Estimated by a model fitted to DFT

Fm-3m NiSi2(111) on P4/mmm NbIr(110)
functional: ML-r²SCAN+rVV10
work per unit area to separate the interface into two free surfaces: 3.87 J/m^2

Fm-3m Cu(110) on Pnma ThSe2(100)
functional: ML-r²SCAN+rVV10
remark: this method failed a lab check: work of separation
work per unit area to separate the interface into two free surfaces: 1.03 J/m^2

Ga<sub>4</sub>GeO<sub>8</sub> (001) (C2/m) on Cu<sub>2</sub>ZnGeTe<sub>4</sub> (100) (I-4)
functional: ML-r²SCAN+rVV10
work per unit area to separate the interface into two free surfaces: 0.37 J/m^2

RbHgF<sub>3</sub> (110) (Pm-3m) on HgCdTe<sub>2</sub> (001) (P-4m2) [zincblende (100)]
functional: ML-r²SCAN+rVV10
work per unit area to separate the interface into two free surfaces: 0.36 J/m^2

BaZnO<sub>2</sub> (10-10) (P3<sub>1</sub>21) on Bi<sub>2</sub>O<sub>2</sub>Se (101) (I4/mmm)
functional: ML-r²SCAN+rVV10
work per unit area to separate the interface into two free surfaces: 1.08 J/m^2

MgB<sub>2</sub> (0001) (P6/mmm) on Fe<sub>4</sub>N (111) (Pm-3m)
functional: ML-r²SCAN+rVV10
work per unit area to separate the interface into two free surfaces: 5.88 J/m^2

RuAl (100) (Pm-3m) on LiNbO<sub>2</sub> (0001) (P6<sub>3</sub>/mmc)
functional: ML-r²SCAN+rVV10
remark: this method failed a lab check: work of separation
work per unit area to separate the interface into two free surfaces: 1.4 J/m^2

Pd<sub>4</sub>S (001) (P-42<sub>1</sub>c) on LaAlO<sub>3</sub> (01-12) (R-3c)
functional: ML-r²SCAN+rVV10
remark: this method failed a lab check: work of separation
work per unit area to separate the interface into two free surfaces: 1.99 J/m^2

Cu<sub>3</sub>Al (100) (Pmmn) on In<sub>2</sub>Ge<sub>2</sub>O<sub>7</sub> (010) (C2/m)
functional: ML-r²SCAN+rVV10
remark: this method failed a lab check: work of separation
work per unit area to separate the interface into two free surfaces: 2.08 J/m^2

NiAl (110) (Pm-3m) on TaNi<sub>3</sub> (010) (Pmmn)
functional: ML-r²SCAN+rVV10
work per unit area to separate the interface into two free surfaces: 4.27 J/m^2

Mo (100) (Im-3m) on MoO<sub>2</sub> (001) (P4<sub>2</sub>/mnm)
functional: ML-r²SCAN+rVV10
work per unit area to separate the interface into two free surfaces: 3.48 J/m^2

SrHg (100) (Pm-3m) on ZrGe<sub>2</sub> (001) (Cmcm)
functional: ML-r²SCAN+rVV10
work per unit area to separate the interface into two free surfaces: 1.69 J/m^2